Properties predicted by machine learning (not calculations).

formula & space group & case & functional & remark & result \\
\hline
Cs2NaScSb2 & Ibam & temperature: 300 & ML-r2SCAN+rVV10 & - & Tr(κ$_L$)/3 of the isotopically pure material at 300 K (BTE, r2SCAN functional) 1.27 W/mK \\
glassy B$_2$O$_3$–Sc$_2$O$_3$ (77 mol% B$_2$O$_3$, 23 mol% Sc$_2$O$_3$) & - & - & ML-r2SCAN with HSE06's shift & a learned potential made the glass; this method failed a lab check & estimated E$_{Tauc}$ 6.40 eV \\
orthorhombic KAl$_2$GeAs & Pnma, No. 62 & - & ML-HSE & - & estimated band-gap energy 0.70 eV \\
Fm-3m Pt(100) on R-3c GaF3(0001) & - & - & ML-r2SCAN+rVV10 with HSE06 band edges & this method failed a lab check & n-type SBH 2.70 eV \\
antifluorite-type Li$_2$O(110)–Tl(0001) interface & - & - & ML-r2SCAN+rVV10 with HSE06 band edges & - & n-type SBH 3.53 eV \\
natrotantite (Na$_2$Ta$_4$O$_{11}$) & - & Ti replacing Ta ($\mathrm{Ti_{Ta}}$), in the growth that favours it most & ML-r2SCAN with HSE06 band edges & further charges may be stable & formation energy for E$_F$ in the middle of the band gap 0.37 eV \\
glassy Si$_{0.65}$W$_{0.35}$O$_{1.98}$N$_{0.25}$ & - & - & ML-r2SCAN+rVV10 & a learned potential made the glass & per-atom formation energy -2.45 eV per atom \\
orthorhombic Bi$_2$MoO$_6$(120) covered by cubic LaAlO$_3$(110) & - & - & ML-r2SCAN+rVV10 & this method failed a lab check & W$_{sep}$ 1.32 J/m² \\
cubic PbS(100)/cubic Ge(100) interface, coincidence cell 2 & - & - & ML-r2SCAN+rVV10 with HSE06 band edges & - & valence band discontinuity ΔE$_v$ (positive if higher in PbS) -0.49 eV \\
CsFe3O5 & Pnma & (101) surface & an ML model of the study of adsorption in HSE06+D4 (starting from r2SCAN's structures) & - & ΔE$_{ads}$(NH$_3$) at the HSE06-D4 level -1.16 eV \\
KPt2B2 & P31m & (2-1-11) surface & ML-r2SCAN+rVV10 & - & work function φ 3.51 eV \\
trigonal LiBa$_4$MnWTeO$_{12}$ & P$\bar{3}$m1, No. 164 & (01$\bar{1}$2) face, from the bulk band edges & ML-r2SCAN+U & - & ionization potential (IP) 4.22 eV \\
monoclinic Ag$_2$CuZnF$_6$ & P2$_1$/c, No. 14 & - & ML-r²SCAN & - & estimated band-gap energy 1.11 eV \\
Y7Cr10Se7O50 & P-31c & Y migration by the vacancy mechanism, charge: 3, path: the easiest & ML-r2SCAN+U on a learned potential's paths & - & barrier height for migration 3.32 eV \\
orthorhombic SrO$_3$ & P2$_1$2$_1$2, No. 18 & (010) face, from the bulk band edges & ML-r2SCAN+rVV10 & - & ionization potential (IP) 5.25 eV \\
amorphous SiO$_2$/HfO$_2$ gate stack with 75% Tb–25% Sc oxide dipole layer & - & - & ML-r²SCAN & a learned potential made the glass; this method failed a lab check; the HfO2 is largely crystalline & ΔV$_T$ -0.359 V \\